Surrogate-model predictions

According to ML-predicted r2SCAN+rVV10, P-6m2 WC(10-11)/R-3m MoB2(10-14) has a work of separation W_sep of 5 J/m2.

According to ML-predicted r2SCAN+rVV10, I4/mcm CuAl2(110)/R-3m CuInO2(01-12) (remark: this method failed a lab check: work of separation) has a work of separation W_sep of 1.5 J/m2.

At the ML-predicted r2SCAN+rVV10 level, P-62m TaN(11-20)/R-3m B6P(10-11) (remark: this method failed a lab check: work of separation) shows a work of separation W_sep of 2.9 J/m2.

At the ML-predicted r2SCAN+rVV10 level, P6_3/mmc InGaO3(0001)/F-43m GaN(110) shows a work of separation W_sep of 2 J/m2.

At the ML-predicted r2SCAN+rVV10 level, I-4 Ti3Ge(101) on C2/c Ta6S(001) shows a work of separation W_sep of 4.7 J/m2.

According to ML-predicted r2SCAN+rVV10, R-3m CuRhO2(01-12)/Fm-3m CrN(100) has a work of separation W_sep of 3 J/m2.

According to ML-predicted r2SCAN+rVV10, F-43m ScNiSb(110)/I-42d CuInSe2(110) has a work of separation W_sep of 1.7 J/m2.

At the ML-predicted r2SCAN+rVV10 level, the Co(0001)/Ta-terminated Ta2AlC(0001) (211 MAX type) interface (remark: this method has passed no lab check, and failed one on pairs that react) shows a work of separation W_sep of 5.2 J/m2.

According to ML-predicted r2SCAN+rVV10, P4/nmm PrSF(001)/P6_3/mmc MoSe2(0001) has a work of separation W_sep of 0.3 J/m2.

According to ML-predicted r2SCAN+rVV10, the Ba(110)/YF3(111) (β-YF3 type) interface (remark: this method failed a lab check: a work of adhesion's change between two substrates) has a work of separation W_sep of 0.7 J/m2.

According to ML-predicted r2SCAN+rVV10, P6_3/mmc NbSe2(0001)/P6_3/mmc MnSb(10-10) has a work of separation W_sep of 0.5 J/m2.

According to ML-predicted r2SCAN+rVV10, P6_3/mmc Re(10-10)/Pnma CaSnO3(010) (remark: this method failed a lab check: work of separation) has a work of separation W_sep of 2.4 J/m2.

According to ML-predicted r2SCAN+rVV10, P4/mmm NbRu(101)/Pm-3n Mo3Ge(100) has a work of separation W_sep of 4.7 J/m2.

At the ML-predicted r2SCAN+rVV10 level, Pnma Ni2Si(001) on P63/mmc Er(0001) shows a work of separation W_sep of 3.9 J/m2.

At the ML-predicted r2SCAN+rVV10 level, I4/mmm TiAl3(001) on Pm-3m VIr3(100) shows a work of separation W_sep of 6.5 J/m2.

At the ML-predicted r2SCAN+rVV10 level, the CuAu(101)/Nb2C(0001) (anti-CdI2 type) interface (remark: this method has passed no lab check, and failed one on pairs that react) shows a work of separation W_sep of 4 J/m2.